ordered Mg0.5Zn1.5Al (#65) by ML-LDA → shear modulus of elasticity 26.7 GPa
MgInIr2Au7 (#99) by ML-r2SCAN → shear modulus of elasticity 38.1 GPa
YPd7 (I4/mmm) by ML-r2SCAN → shear modulus of elasticity 48.3 GPa
Y6Ge2AsSe3 (#12) by ML-r²SCAN+rVV10 → shear modulus of elasticity 52 GPa
ReCd11As24 (#21) by ML-r2SCAN → shear modulus of elasticity 19.0 GPa
Li2SnGeS4 (I-42m) by ML-r2SCAN → shear modulus of elasticity 18.0 GPa
Lu13B3O21 (#14) by ML-r2SCAN → shear modulus of elasticity 75 GPa
Sm8SiPd7Sb16 (#119) by ML-r2SCAN → shear modulus of elasticity 31.9 GPa
ZnAs3O8 (#8) by ML-r2SCAN → shear modulus of elasticity 41.8 GPa
Mg5Pd6As (Cmmm) by ML-r2SCAN → shear modulus of elasticity 29.2 GPa
RbNaUBr6 (P-31c) by ML-r²SCAN+U+rVV10 → shear modulus of elasticity 5.4 GPa
Na2TlFeAuSe3 (#72) by ML-r2SCAN → shear modulus of elasticity 11.0 GPa